Machine-learning estimates, not calculations

Crystal & Method & Remark & Work of separation [J/m²] \\
\hline
NaCl-type TbTe(100) on cubic HgF2(100) & ML-estimated r2SCAN+rVV10 & this method failed a lab check: work of separation & 3.25 \\
perovskite Ti3AlN(110) on cubic YSe(100) & ML-estimated r2SCAN+rVV10 & - & 2.36 \\
hexagonal Cr2AlC(10-10) on hexagonal Ti2GaC(0001) & ML-estimated r2SCAN+rVV10 & - & 3.25 \\
CsCl-type TiRe(110) on tetragonal Ba2ZrO4(001) & ML-estimated r2SCAN+rVV10 & this method failed a lab check: work of separation & 1.13 \\
cubic NiAl(110) on hexagonal ScB2(0001) & ML-estimated r2SCAN+rVV10 & - & 4.14 \\
Pm-3m TiRe(100) on P4/mmm CuAu(101) & ML-estimated r2SCAN+rVV10 & - & 3.63 \\
I4/mmm NbPd3(001) on Fm-3m Rb2S(111) & ML-estimated r2SCAN+rVV10 & this method failed a lab check: work of separation & 0.61 \\
cubic Ir(100) on tetragonal CuMnAs(001) & ML-estimated r2SCAN+rVV10 & - & 5.36 \\
α-Ga(111) on hexagonal close-packed Os(10-11) & ML-estimated r2SCAN+rVV10 & - & 4.15 \\
half-Heusler YNiSb(110) on orthorhombic Al2TiO5(011) & ML-estimated r2SCAN+rVV10 & - & 0.69 \\
Pnnm Zr2Se(010) on F-43m HoNiSb(110) & ML-estimated r2SCAN+rVV10 & this method failed a lab check: work of separation & 2.14 \\
Cu3Au-type NbIr3(111) on orthorhombic RuB2(001) & ML-estimated r2SCAN+rVV10 & - & 4.31 \\
Fm-3m Na2S(111) on I-42d AgAlS2(110) & ML-estimated r2SCAN+rVV10 & - & 0.36 \\
Fm-3m ThSe(100) on P6/mmm YSi2(10-10) & ML-estimated r2SCAN+rVV10 & - & 1.42 \\
I4/mmm Na3PaF8(110) on Pnma MoO3(100) & ML-estimated r2SCAN+rVV10 & - & 0.24 \\
orthorhombic BaPd(111) on cubic NbC(100) & ML-estimated r2SCAN+rVV10 & - & 1.45 \\